## crystalline MoTaN2 on amorphous SiO2
ML-r2SCAN results
remark: a learned potential made the glass
work of adhesion W_ad for rigid separation: 0.70 J/m²

## crystalline Ti3ZrN4 on amorphous ZrO2, with 2 interfacial O atoms per nm²
ML-r2SCAN results
remark: a learned potential made the glass
work of adhesion W_ad for rigid separation: 3.68 J/m²

## NiV on amorphous HfO2
ML-r2SCAN results
remark: a learned potential made the glass
work of adhesion W_ad for rigid separation: 2.81 J/m²

## crystalline VC on amorphous HfO2, with 7 interfacial O atoms per nm²
ML-r2SCAN results
remark: a learned potential made the glass
work of adhesion W_ad for rigid separation: 3.32 J/m²

## Zn3Lu on amorphous ZrO2
ML-r2SCAN results
remark: a learned potential made the glass
work of adhesion W_ad for rigid separation: 2.52 J/m²

## largely disordered TiZr on amorphous Al2O3
ML-r2SCAN results
remark: a learned potential made the glass
work of adhesion W_ad for rigid separation: 4.36 J/m²

## Re3Ti on amorphous SiO2
ML-r2SCAN results
remark: a learned potential made the glass
work of adhesion W_ad for rigid separation: 2.28 J/m²

## AgHf on amorphous HfO2, with 4.5 interfacial O atoms per nm²
ML-r2SCAN results
remark: a learned potential made the glass
work of adhesion W_ad for rigid separation: 3.74 J/m²

## Hf3Ca on amorphous ZrO2
ML-r2SCAN results
remark: a learned potential made the glass
work of adhesion W_ad for rigid separation: 3.55 J/m²

## RhTi on amorphous HfSiO4
ML-r2SCAN results
remark: a learned potential made the glass
work of adhesion W_ad for rigid separation: 2.07 J/m²

## crystalline HfN on amorphous Al2O3, with 7 interfacial O atoms per nm²
ML-r2SCAN results
remark: a learned potential made the glass
work of adhesion W_ad for rigid separation: 4.82 J/m²

## largely disordered AgLa on amorphous HfO2
ML-r2SCAN results
remark: a learned potential made the glass
work of adhesion W_ad for rigid separation: 3.31 J/m²